ML estimates for known or invented materials

Calculations on Na2Ca2ZrO6 (No. 12) with ML-DFT (r2SCAN) yield an electron band mass of 2.4 m₀.

Calculations on Cs2CuAuO2 (No. 136) with ML-r2SCAN+U yield an electron band mass of 0.8 m₀.

Calculations on Cs2Li3AlO4 (Immm) with ML-DFT (r2SCAN) yield an electron band mass of 0.5 m₀.

With ML-DFT (r2SCAN), we obtain for C5H8NO3PS (No. 14) an electron band mass of 6 m₀.